Machine-learning estimates, not calculations

P42/mnm FeGa3(111) on P63mc CdSe(0001)B; ML-estimated r2SCAN+rVV10; work of separation (WoS) 1.39 J m⁻²
TiAl(101) on RuB2(110) (ruthenium diboride structure); ML-estimated r2SCAN+rVV10 (remark: this method has passed no lab check, and failed one on pairs that react); interfacial cleavage energy 4.3 J m⁻²